{"compound": "Ba0.5Pb0.5Hf0.25Sn0.75O3/SrZrO3 heterostructure, (001) orientation, at the in-plane lattice constant of Ba0.5Pb0.5Hf0.25Sn0.75O3", "method": "an ML model of a dielectric-dependent hybrid+SOC", "remark": "this method failed a lab check", "valence band offset (first layer relative to the second layer) [eV]": 0.46}
{"compound": "Cs2K6Na3Ce3Sb2Br36", "space_group": "P-1", "method": "ML-r2SCAN+rVV10", "estimated energy band gap [eV]": 0.46}
{"compound": "Ir(111)/Mo2B(101) (CuAl2 type) interface", "method": "ML-r2SCAN+rVV10", "remark": "this method failed a lab check", "interfacial cleavage energy [J/m2]": 5.27}
{"compound": "(0001) Ir3Be surface", "space_group": "P63/mmc", "method": "ML-r2SCAN", "work function [eV]": 5.31}
{"compound": "a-GaSnAlOx (Ga:Sn:Al = 45:42:13)", "method": "ML-r2SCAN+rVV10", "remark": "a learned potential made the glass", "density (d) [g/cc]": 5.74}
{"compound": "BaSrTa6V7N23", "space_group": "Ima2", "method": "ML-r2SCAN", "mh* [m_0]": 2.84}
{"compound": "BaZrS3", "space_group": "I4/mcm", "method": "ML-r2SCAN", "conduction-band effective mass [m_0]": 0.31}
{"compound": "monolayer ZrNCl on PdBi2", "method": "ML-r2SCAN+rVV10 with HSE06 band edges", "remark": "this method failed a lab check", "n-type SBH [eV]": 0.14}
{"compound": "K2CdGe", "space_group": "Cmcm", "method": "ML-r2SCAN", "mh* [m_0]": 1.01}
{"compound": "Zn2Cu2Si2Ag", "space_group": "P4/mmm", "method": "ML-r2SCAN", "intraband plasma frequency [eV]": 6.71}
{"compound": "Ga(010)/Ti-ended Ti5Si3(10−11) (Mn5Si3 type) interface", "method": "ML-r2SCAN+rVV10", "remark": "this method failed a lab check", "interfacial cleavage energy [J/m2]": 2.83}
{"compound": "Ba0.5Pb0.5TiO3/KTaO3 heterostructure, (001) orientation, at the in-plane lattice constant of SrHf0.75Ti0.25O3", "method": "an ML model of a dielectric-dependent hybrid+SOC", "remark": "this method failed a lab check", "valence band offset (first layer relative to the second layer) [eV]": 0.76}